Estimates for ideal, clean interfaces

LaAsTe(001) on a Cu₃PSe₄(010) substrate was studied in estimated r2SCAN+rVV10, where its work of separation equals 0.6 J/m².
Within estimated r2SCAN+rVV10, PtSn(101̄0) on a BaTe₂(112) substrate (remark: this method failed a lab check: work of separation) is found to have a work of separation of 0.9 J/m².
Within estimated r2SCAN+rVV10, P6/mmm LaZn5(0001) on P4/nmm PaAs2(001) is found to have a work of separation of 1.6 J/m².
ZrB₂(101̄1) on a TaSi₂(101̄1) substrate was studied in estimated r2SCAN+rVV10, where its work of separation equals 3.5 J/m².